Rough figures, taken from calculations and perturbed at random

wurtzite zinc(II) oxide in P6_3mc, no. 186, vacancy–Si complex (V_O–Si_Zn) / approximate DFT-HSE06 (remark: Si_Zn–v_O(+4) may not be converged) / transition level above valence band (+4/+2): 1.06 eV
hexagonal gallium(III) nitride, F–C complex (F_N–C_Ga) / approximate DFT-HSE06 / transition level above valence band (+3/+2): 2.33 eV